Surrogate-model predictions

crystal, space group, system, method, remark, result
AlN, -, vacancy on the nitrogen sublattice complexed with a silver atom occupying an aluminum lattice site, ML-predicted HSE, shallow levels aren't counted, charge-state transition level (0/-1) under the CBM 3.41 eV
low quartz (SiO₂), -, potassium interstitial complexed with an arsenic atom occupying a silicon lattice site, ML-estimated HSE, shallow levels aren't counted, donor ionization energy (+1/0) 4.76 eV
bixbyite In2O3, Ia-3, interstitial Fe next to interstitial Fe, estimated HSE, shallow levels aren't counted, charge-state transition level (+3/+2) under the CBM 1.23 eV
monoclinic HfO₂, -, lithium atom occupying a hafnium lattice site complexed with an indium atom occupying a hafnium lattice site, ML-estimated HSE, shallow levels aren't counted, donor ionization energy (+1/0) 5.17 eV
GaN, -, lutetium atom occupying a gallium lattice site complexed with a lithium atom occupying a gallium lattice site, ML-estimated HSE, shallow levels aren't counted, charge-state transition level (-1/-2) under the CBM 1.96 eV
alpha-Al2O3, R-3c, Si on Al's site next to Si on Al's site, ML-estimated HSE, shallow levels aren't counted, charge-state transition level (+2/0) under the CBM 1.82 eV
β-Ga₂O₃, -, lithium interstitial complexed with a native gallium interstitial, estimated HSE, shallow levels aren't counted, charge-state transition level (+4/+2) under the CBM 0.97 eV
4H-SiC, P63mc, Ge on Si's site next to Ni on C's site, estimated HSE, shallow levels aren't counted, charge-state transition level (0/-1) under the CBM 1.17 eV
monoclinic ZrO₂, P2₁/c, copper interstitial complexed with an aluminum atom occupying a zirconium lattice site, surrogate HSE, shallow levels aren't counted, charge-state transition level (+2/+1) under the CBM 4.44 eV
cubic Y2O3, Ia-3, Mn on Y's site next to interstitial N, ML-estimated HSE, shallow levels aren't counted, charge-state transition level (0/-1) under the CBM 2.87 eV
2H-WS₂, P6₃/mmc, beryllium atom occupying a tungsten lattice site complexed with an arsenic atom occupying a tungsten lattice site, estimated HSE, shallow levels aren't counted, charge-state transition level (-1/-2) under the CBM 0.76 eV
HfZrO₄, Pc, "sodium interstitial complexed with a carbon atom occupying an oxygen lattice site, alloy with ordered site occupancy", ML-estimated HSE, shallow levels aren't counted, charge-state transition level (-1/-3) under the CBM 0.05 eV
sinoite (Si₂N₂O), -, vacancy on the oxygen sublattice complexed with a silver atom occupying a silicon lattice site, ML-predicted HSE, shallow levels aren't counted, charge-state transition level (0/-1) under the CBM 4.83 eV
2H-MoS₂, P6₃/mmc, yttrium atom occupying a molybdenum lattice site complexed with a beryllium atom occupying a molybdenum lattice site, surrogate HSE, shallow levels aren't counted, charge-state transition level (0/-1) under the CBM 1.37 eV
antiferrodistortive SrTiO₃, -, carbon interstitial complexed with a sodium atom occupying a strontium lattice site, ML-HSE, shallow levels aren't counted, donor ionization energy (+1/0) 0.95 eV